GaAs0.875P0.125/In0.5625Ga0.4375As0.3125P0.6875 on InP(001) by ML-HSE06 with spin–orbit coupling (remark: this method failed a lab check) => hole barrier from the first layer into the second 0.33 eV